# Surrogate-model predictions for known or invented materials (not simulated directly)

amorphous gallium-germanium-silicon-selenium (14 at.% Ga, 42 at.% Ge, 9 at.% Si and 35 at.% Se) by ML-r2SCAN+D3 (remark: a learned potential made the glass) => energy of formation (E_form) -0.17 eV atom⁻¹
amorphous La₁₂.₄Si₁₂.₁Ta₁₀O₆₀.₉N₄.₆ by ML-r2SCAN (remark: a learned potential made the glass) => energy of formation (E_form) -3.11 eV atom⁻¹
amorphous Sb57Y26Sc17 oxynitride with 5% N by ML-r2SCAN (remark: a learned potential made the glass) => energy of formation (E_form) -2.42 eV atom⁻¹
amorphous germanium-arsenic-antimony-tellurium-selenium (19 at.% Ge, 13 at.% As, 17 at.% Sb, 41 at.% Te and 10 at.% Se) by ML-r2SCAN+D3 (remark: a learned potential made the glass) => energy of formation (E_form) 0.03 eV atom⁻¹
amorphous silicon-arsenic-selenium (5 at.% Si, 30 at.% As and 65 at.% Se) by ML-r2SCAN+D3 (remark: a learned potential made the glass) => energy of formation (E_form) -0.08 eV atom⁻¹
amorphous gallium-germanium-tellurium (18 at.% Ga, 12 at.% Ge and 70 at.% Te) by ML-r2SCAN+D3 (remark: a learned potential made the glass) => energy of formation (E_form) -0.08 eV atom⁻¹
amorphous silicon-antimony-selenium (9 at.% Si, 24 at.% Sb and 67 at.% Se) by ML-r2SCAN+D3 (remark: a learned potential made the glass) => energy of formation (E_form) -0.21 eV atom⁻¹
amorphous La₂₃.₅Si₁₀.₄Ti₃.₄O₆₂.₈ by ML-r2SCAN (remark: a learned potential made the glass) => energy of formation (E_form) -3.47 eV atom⁻¹
amorphous gallium-silicon-tellurium-sulfur (8 at.% Ga, 8 at.% Si, 60 at.% Te and 24 at.% S) by ML-r2SCAN+D3 (remark: a learned potential made the glass) => energy of formation (E_form) -0.16 eV atom⁻¹
amorphous Si43Y24La20Sc13 oxide by ML-r2SCAN (remark: a learned potential made the glass) => energy of formation (E_form) -3.43 eV atom⁻¹
amorphous Si71Mg29 oxynitride with 12% N by ML-r2SCAN (remark: a learned potential made the glass) => energy of formation (E_form) -2.65 eV atom⁻¹
amorphous Y₁₁Ti₉.₉Sc₇.₈Ta₆.₇O₆₄.₇ by ML-r2SCAN (remark: a learned potential made the glass) => energy of formation (E_form) -3.24 eV atom⁻¹
amorphous Si₂₃.₁Y₉.₈Ti₂.₁O₆₅ by ML-r2SCAN (remark: a learned potential made the glass) => energy of formation (E_form) -3.17 eV atom⁻¹
amorphous Si₂₁.₃La₁₅.₈Sr₂.₄O₄₄.₂N₁₆.₃ by ML-r2SCAN (remark: a learned potential made the glass) => energy of formation (E_form) -2.77 eV atom⁻¹
amorphous gallium-germanium-selenium (19 at.% Ga, 28 at.% Ge and 53 at.% Se) by ML-r2SCAN+D3 (remark: a learned potential made the glass) => energy of formation (E_form) -0.31 eV atom⁻¹
amorphous Sn₁₆.₂Al₁₀Ta₈.₃O₆₀.₃N₅.₂ by ML-r2SCAN (remark: a learned potential made the glass) => energy of formation (E_form) -2.36 eV atom⁻¹